Rough figures, taken from calculations and perturbed at random.

For a Vac_Te-Vac_Cd pair in zincblende cadmium telluride (F-43m), the approximate HSE06 metastable (2+/+) level's depth below the conduction band minimum is about 1.0 eV.
The approximate HSE06 number for the metastable (3+/2+) level's depth below the conduction band minimum of C on O's site next to a vacancy of O in bixbyite In2O3 (Ia-3) is about 0.87 eV.
Our approximate HSE06 estimate of the metastable (2−/3−) level's depth below the conduction band minimum for C on O's site next to Sr on Zr's site in monoclinic ZrO2 (P21/c) is about 1.17 eV.
In the case of Mg on Si's site next to P on Si's site in β-Si3N4 (P63/m), the metastable (−/2−) level's depth below the conduction band minimum from approximate HSE06 is about 0.3 eV.
Note on a Ge_Al-Cl_O pair in alpha-aluminum oxide: metastable (2+/+) level's depth below the conduction band minimum with approximate HSE06 is about 3.7 eV.
For a system consisting of a Vac_O-C_O pair in bixbyite indium(III) oxide (Ia-3) (remark: the host may rearrange around C_O–v_O(+4)), the approximate HSE06 metastable (5+/4+) level's depth below the conduction band minimum is 1.32 eV.
We report the approximate HSE06 metastable (4+/3+) level's depth below the conduction band minimum for a N_O-Hf_Y pair in bixbyite yttria as 4.89 eV.
The entry for C on Ge's site next to interstitial F in diamond-cubic Ge (Fd-3m) records the approximate HSE06 metastable (+/0) level's depth below the conduction band minimum as 0.2 eV.
The approximate HSE06 number for the metastable (2−/3−) level's depth below the conduction band minimum of an O_i-Ge_Zr pair in monoclinic zirconium dioxide (P21/c) is 0.60 eV.
In the case of an In_Hf-Ba_Hf pair in monoclinic hafnia (P21/c) (remark: the host may rearrange around Ba_Hf–In_Hf(-1)), the metastable (−/2−) level's depth below the conduction band minimum from approximate HSE06 is 3.50 eV.
Approximate HSE06 metastable (0/−) level's depth below the conduction band minimum for a vacancy of In next to a vacancy of O in bixbyite In2O3 (Ia-3): about 1.35 eV.
What does approximate HSE06 give for the metastable (−/2−) level's depth below the conduction band minimum of P on Si's site next to a vacancy of O in ZrSiO4 (I41/amd)? about 0.64 eV.
Entry for a H_i-Ge_Al pair in alpha-aluminum oxide: approximate HSE06 metastable (+/0) level's depth below the conduction band minimum = about 4.2 eV.
For reference, the approximate HSE06 metastable (2−/3−) level's depth below the conduction band minimum for a H_i-Sr_Hf pair in ordered Hf0.5Zr0.5O2 (Pc, ordered alloy) is about 3.48 eV.
Within the approximate HSE06 approximation, the metastable (0/−) level's depth below the conduction band minimum for a F_i-B_Si pair in 4H-silicon carbide (remark: B_Si–F_i can rearrange into a lower defect) takes the value 0.64 eV.
For Y on Zr's site next to a vacancy of O in ZrSiO4 (I41/amd), approximate HSE06 gives the metastable (0/−) level's depth below the conduction band minimum as about 3.2 eV.
For the metastable (0/−) level's depth below the conduction band minimum for a Hf_Si-C_Si pair in alpha-quartz silica (P3221) (remark: C_Si–Hf_Si can rearrange into a lower defect), the approximate HSE06 value is about 0.74 eV.
Approximate HSE06 predicts the metastable (0/−) level's depth below the conduction band minimum for a Si_Hf-C_O pair in ferroelectric orthorhombic hafnia to be about 2.2 eV.
